Provenance: each value below was estimated by a machine-learned model emulating the named method, and none was calculated or measured. Some random noise has been added.

As for quartz-type GeO2 containing the Bi-on-O substitution and a single O interstitial as nearest neighbours, the pairing energy (isolated neutral defects minus neutral pair, positive if bound) with ML-predicted HSE06 comes out at 2.2 eV.
The relaxed work of separation for the Mg(0001)/rhombohedral oxyfluoride-type YOF(0001) interface after the addition of 0.67 ML of O (remark: not checked against measurements), according to ML-predicted r2SCAN, is 0.79 J/m².
For the defect-pair binding energy for a pair of adjacent defects in InP comprising La on the In sublattice and the H_P substitutional defect (remark: all defects neutral), the ML-predicted HSE06 value is 1.0 eV.
The ML-predicted r2SCAN segregation energy for the Ru2Si/SiGe(110) heterointerface hosting a single Ti interstitial (remark: an idealized interface) is -2.3 eV.
Entry for the defect formed when an empty Zn lattice site captures a single Ni interstitial in zinc-blende ZnTe: ML-predicted HSE06 association energy (energy released on pairing, with all species neutral) = 3.5 eV.
For tetragonal SrTiO3 containing an extra Cr atom between lattice sites and B at a site normally held by Sr as nearest neighbours, the neutral-pair binding energy (positive when the pair is more stable than its separate neutral parts) expected from ML-predicted HSE06 is 2.1 eV.
Property: work of separation (relaxed, with the impurity staying on whichever surface gives the lower energy); system: TiN(001) on Ti-ended 312 MAX-type Ti3SiC2(0001) with 6.2 atoms/nm² of P trapped beneath the film (remark: this method has passed no lab check, and failed one on pairs that react); ML-predicted r2SCAN+rVV10 value: 1.06 J/m².
The interstitial trapping energy (energy before capture minus energy after, neutral charge states throughout) that ML-predicted HSE06 assigns to a vacancy decorated with four C on adjacent substitutional sites in Si (Fd-3m) after capturing an interstitial Pd atom is 1.5 eV.
